Learned estimates of DFT results for real and hypothetical materials

[ML-r2SCAN+rVV10 shifted to the HSE06 gap] tetragonal RbLiSe (space group P4/nmm, No. 129): maximum theoretical PV efficiency for a 0.5-micrometer-thick absorber (direct absorption only) = 1.6 %
[ML-r2SCAN+rVV10 shifted to the HSE06 gap] monoclinic NbOBr3 (space group C2/m, No. 12): maximum theoretical PV efficiency for a 0.5-micrometer-thick absorber (direct absorption only) = 6.6 %
[ML-r2SCAN shifted to the HSE06 gap] cubic MgTaF7 (space group Pa-3, No. 205): maximum theoretical PV efficiency for a 0.5-micrometer-thick absorber (direct absorption only) = 0.0 %
[ML-r2SCAN shifted to the HSE06 gap] monoclinic KAg3Se2 (space group C2/m, No. 12): maximum theoretical PV efficiency for a 0.5-micrometer-thick absorber (direct absorption only) = 25.3 %
[ML-r2SCAN shifted to the HSE06 gap] monoclinic Ba7Gd2TiO15 (space group C2/c, No. 15): maximum theoretical PV efficiency for a 0.5-micrometer-thick absorber (direct absorption only) = 0.2 %
[ML-r2SCAN shifted to the HSE06 gap] Ca4Ta6O19 (space group P-1): maximum theoretical PV efficiency for a 0.5-micrometer-thick absorber (direct absorption only) = 0.0 %
[ML-r2SCAN+U shifted to the HSE06 gap] monoclinic NaCaMnTiSi2O8F (space group P2_1/c, No. 14): maximum theoretical PV efficiency for a 0.5-micrometer-thick absorber (direct absorption only) = 0.6 %
[ML-r2SCAN+rVV10 shifted to the HSE06 gap] monoclinic Tl2OsI4F2 (space group C2/m, No. 12): maximum theoretical PV efficiency for a 0.5-micrometer-thick absorber (direct absorption only) = 21.6 %
[ML-r2SCAN shifted to the HSE06 gap] rhombohedral CaLa2HfO6 (space group R3, No. 146): maximum theoretical PV efficiency for a 0.5-micrometer-thick absorber (direct absorption only) = 0.0 %
[ML-r2SCAN+rVV10 shifted to the HSE06 gap] orthorhombic Na8Si6Te9Se3 (space group P2_12_12_1, No. 19): maximum theoretical PV efficiency for a 0.5-micrometer-thick absorber (direct absorption only) = 10.8 %
[ML-r2SCAN+U shifted to the HSE06 gap] monoclinic Y2AlLaO6 (space group C2/c, No. 15): maximum theoretical PV efficiency for a 0.5-micrometer-thick absorber (direct absorption only) = 0.0 %
[ML-r2SCAN shifted to the HSE06 gap] tetragonal EuMg3SiN4 (space group I4_1/a, No. 88): maximum theoretical PV efficiency for a 0.5-micrometer-thick absorber (direct absorption only) = 16.0 %
[ML-r2SCAN shifted to the HSE06 gap] orthorhombic Th(SeO3)2 (space group Pna2_1, No. 33): maximum theoretical PV efficiency for a 0.5-micrometer-thick absorber (direct absorption only) = 0.0 %
[ML-r2SCAN+U shifted to the HSE06 gap] rhombohedral ZnAs2TiO6 (space group R3, No. 146): maximum theoretical PV efficiency for a 0.5-micrometer-thick absorber (direct absorption only) = 0.0 %
[ML-r2SCAN shifted to the HSE06 gap] SrPbF4 (space group P4/mmm): maximum theoretical PV efficiency for a 0.5-micrometer-thick absorber (direct absorption only) = 0.0 %
[ML-r2SCAN shifted to the HSE06 gap] triclinic RbPt(SO4)2 (space group P-1, No. 2): maximum theoretical PV efficiency for a 0.5-micrometer-thick absorber (direct absorption only) = 25.8 %